Surrogate-model predictions

[ML-HSE06] GaAs (gallium arsenide), pair made of a Na interstitial and a N interstitial (remark: shallow levels aren't counted): transition level above valence band (+1/0) = 0.24 eV
[estimated HSE06] rutile SnO2 [P42/mnm], interstitial Be next to interstitial Mn (remark: shallow levels aren't counted): transition level above valence band (+3/+2) = 1.94 eV
[ML-predicted HSE06] HfSiO4 [I41/amd], Ga on Si's site next to Ta on Si's site (remark: shallow levels aren't counted): transition level above valence band (-2/-4) = 7.2 eV
[ML-predicted HSE06] monoclinic zirconia [P2_1/c], pair made of a Ni interstitial and a Li interstitial (remark: shallow levels aren't counted): transition level above valence band (+2/+1) = 2.93 eV
[estimated HSE06] α-alumina, pair made of a Cu interstitial and a substitutional F impurity at the O site (remark: shallow levels aren't counted): transition level above valence band (+4/+3) = 0.36 eV
[surrogate HSE06] 4H-SiC [P63mc], Al on C's site next to B on C's site (remark: shallow levels aren't counted): transition level above valence band (+2/+1) = 0.25 eV
[ML-predicted HSE06] AlN (aluminum nitride), pair made of a missing Al atom and a substitutional Te impurity at the N site (remark: shallow levels aren't counted): transition level above valence band (+2/+1) = 1.42 eV
[ML-HSE06] α-quartz SiO2 [P3221], Sn on Si's site next to Te on O's site (remark: shallow levels aren't counted): transition level above valence band (-1/-2) = 7.46 eV
[ML-predicted HSE06] HfO2 (hafnium oxide) [Pca2_1], pair made of a substitutional Sn impurity at the Hf site and a substitutional C impurity at the Hf site (remark: shallow levels aren't counted): transition level above valence band (+2/+1) = 0.75 eV
[estimated HSE06] β-silicon nitride, pair made of a substitutional Se impurity at the N site and a substitutional P impurity at the Si site (remark: shallow levels aren't counted): transition level above valence band (+2/0) = 2.66 eV
[ML-HSE06] hexagonal La2O3 [P-3m1], Br on O's site next to Hf on La's site (remark: shallow levels aren't counted): transition level above valence band (+4/+2) = 0.47 eV
[estimated HSE06] molybdenite (molybdenum disulfide) [P6_3/mmc], pair made of a substitutional Ti impurity at the Mo site and a substitutional Na impurity at the Mo site (remark: shallow levels aren't counted): transition level above valence band (-1/-2) = 0.52 eV
[ML-estimated HSE06] GaN (gallium nitride), pair made of a substitutional Hf impurity at the Ga site and a substitutional Cd impurity at the Ga site (remark: shallow levels aren't counted): transition level above valence band (+1/0) = 0.07 eV
[ML-estimated HSE06] 2H-WS2 [P63/mmc], Ba on W's site next to Hf on W's site (remark: shallow levels aren't counted): transition level above valence band (-2/-3) = 1.35 eV
[surrogate HSE06] zinc-blende GaP [F-43m], Li on Ga's site next to Nb on Ga's site (remark: shallow levels aren't counted): transition level above valence band (0/-1) = 1.23 eV
[estimated HSE06] Si2N2O [Cmc21], Ti on Si's site next to Zn on Si's site (remark: shallow levels aren't counted): transition level above valence band (+1/0) = 0.13 eV
[estimated HSE06] beta-Ga2O3 [C2/m], Al on Ga's site next to N on O's site (remark: shallow levels aren't counted): transition level above valence band (0/-1) = 2.51 eV
[ML-estimated HSE06] MgO [Fm-3m], Cu on Mg's site next to Ga on Mg's site (remark: shallow levels aren't counted): transition level above valence band (+2/+1) = 0.75 eV
[estimated HSE06] alpha-quartz germanium dioxide [P3_121], pair made of a substitutional Na impurity at the Ge site and a substitutional B impurity at the Ge site (remark: shallow levels aren't counted): transition level above valence band (0/-1) = 2.03 eV
[estimated HSE06] ordered Hf0.5Zr0.5O2 [Pc], pair made of a Cu interstitial and a substitutional Ge impurity at the Hf site, ordered alloy (remark: shallow levels aren't counted): transition level above valence band (+3/+2) = 0.55 eV
[estimated HSE06] anatase titanium dioxide [I4_1/amd], pair made of a C interstitial and a C interstitial (remark: shallow levels aren't counted): transition level above valence band (+4/+2) = 2.83 eV
[ML-estimated HSE06] ZrSiO4 (zirconium silicate) [I4_1/amd], pair made of a Cl interstitial and a substitutional Al impurity at the Zr site (remark: shallow levels aren't counted): transition level above valence band (+2/+1) = 0.42 eV
[ML-estimated HSE06] AlAs (aluminum arsenide), pair made of a H interstitial and a substitutional Br impurity at the As site (remark: shallow levels aren't counted): transition level above valence band (+1/-1) = 1.89 eV
[ML-estimated HSE06] CdTe (cadmium telluride), pair made of a N interstitial and a substitutional Ta impurity at the Cd site (remark: shallow levels aren't counted): transition level above valence band (+1/0) = 0.26 eV
[estimated HSE06] CaF2 [Fm-3m], O on F's site next to interstitial Li (remark: shallow levels aren't counted): transition level above valence band (+1/0) = 3.22 eV
[estimated HSE06] Si (silicon), pair made of a N interstitial and a substitutional Sc atom (remark: shallow levels aren't counted): transition level above valence band (0/-1) = 1.06 eV